Calculated results with some random noise added

At the approximate HSE06 level, a Nb atom occupying a Hf lattice site complexed with a Sr atom occupying a Hf lattice site in monoclinic HfO<sub>2</sub> [P2<sub>1</sub>/c] shows an E<sub>bind</sub> for (Nb<sub>Hf</sub>-Sr<sub>Hf</sub>)<sup>-</sup> formed from Nb<sub>Hf</sub><sup>+</sup> + Sr<sub>Hf</sub><sup>2-</sup> (energy released on pairing) of 0.94 eV.
At the approximate HSE06 level, a N atom occupying an O lattice site complexed with a N atom occupying an O lattice site in monoclinic ZrO<sub>2</sub> [P2<sub>1</sub>/c] shows an E<sub>bind</sub> for Fermi energy at mid-gap (energy released on pairing) of 0 eV.
According to approximate HSE06, an As atom occupying a Si lattice site complexed with a Ti atom occupying a Si lattice site in 4H-SiC has an E<sub>bind</sub> for (As<sub>Si</sub>-Ti<sub>Si</sub>)<sup>+</sup> formed from As<sub>Si</sub><sup>+</sup> + Ti<sub>Si</sub><sup>0</sup> (energy released on pairing) of -0.03 eV.
At the approximate HSE06 level, a F atom occupying an O lattice site complexed with a W atom occupying a Hf lattice site in ordered Hf<sub>0.5</sub>Zr<sub>0.5</sub>O<sub>2</sub> [Pc] (modeled as an ordered alloy) shows an E<sub>bind</sub> for (F<sub>O</sub>-W<sub>Hf</sub>)<sup>-</sup> formed from F<sub>O</sub><sup>+</sup> + W<sub>Hf</sub><sup>2-</sup> (energy released on pairing) of 0.8 eV.
At the approximate HSE06 level, a Cl atom occupying a Se lattice site complexed with a Mo atom occupying a W lattice site in 2H-WSe<sub>2</sub> shows an E<sub>bind</sub> for (Cl<sub>Se</sub>-Mo<sub>W</sub>)<sup>+</sup> formed from Cl<sub>Se</sub><sup>+</sup> + Mo<sub>W</sub><sup>0</sup> (energy released on pairing) of -0.05 eV.
At the approximate HSE06 level, B on Si's site next to a vacancy of O in HfSiO4 [I41/amd] shows an E<sub>bind</sub> for (B<sub>Si</sub>-V<sub>O</sub>)<sup>+</sup> formed from B<sub>Si</sub><sup>-</sup> + V<sub>O</sub><sup>2+</sup> (energy released on pairing) of 2.88 eV.
At the approximate HSE06 level, a Zn atom occupying an Al lattice site complexed with an Al-site vacancy in corundum (Al<sub>2</sub>O<sub>3</sub>) (remark: Zn_Al–v_Al(0) can rearrange into a lower defect; Zn_Al–v_Al can rearrange into a lower defect; the host may rearrange around v_Al(+1); v_Al can rearrange into a lower defect) shows an E<sub>bind</sub> for (Zn<sub>Al</sub>-V<sub>Al</sub>)<sup>0</sup> formed from Zn<sub>Al</sub><sup>-</sup> + V<sub>Al</sub><sup>+</sup> (energy released on pairing) of 0.31 eV.
At the approximate HSE06 level, a Be atom occupying a Ga lattice site complexed with a Si atom occupying an In lattice site in CuAu-I ordered In<sub>0.5</sub>Ga<sub>0.5</sub>As (modeled as an ordered alloy) shows an E<sub>bind</sub> for Fermi energy at the valence band edge (energy released on pairing) of 0.63 eV.